ML estimates for possibly hypothetical materials (not calculations).

We ran ML-r2SCAN+rVV10 with HSE06 band edges on Fd-3m Ca2Ta2O7(110) on C2/m AlNbO4(20-1) and found that its valence band offset (film relative to the substrate) is 0.97 eV. When orthorhombic Ca₂Si (100) covered by cubic ThNiSn (100) is calculated with ML-r2SCAN+rVV10 with HSE06 band edges, the valence band offset (film relative to the substrate) is 0.06 eV. When P-3m1 SrZn2P2(0001) on I4/mmm Ba2ZnN2(110) is calculated with ML-r2SCAN+rVV10 with HSE06 band edges, the valence band offset (film relative to the substrate) is 0.70 eV. We ran ML-r2SCAN+rVV10 with HSE06 band edges on P-1 HfZrO4(001) [baddeleyite (001)] on F-43m GaP(100) and found that its valence band offset (film relative to the substrate) is -3.30 eV. When Fm-3m KCl(100) on Fm-3m MnS(100) is calculated with ML-r2SCAN+rVV10 with HSE06 band edges, the valence band offset (film relative to the substrate) is -3.37 eV. We ran ML-r2SCAN+rVV10 with HSE06 band edges on orthorhombic MgGeN₂ (100) covered by cubic NbRuSb (110) and found that its valence band offset (film relative to the substrate) is 1.86 eV. We ran ML-r2SCAN+rVV10 with HSE06 band edges on orthorhombic LaScO₃ (001) covered by cubic ScNiSb (110) and found that its valence band offset (film relative to the substrate) is 3.81 eV. We ran ML-r2SCAN+rVV10 with HSE06 band edges on tetragonal TeO₂ (110) covered by cubic BaZrO₃ (100) and found that its valence band offset (film relative to the substrate) is -0.30 eV.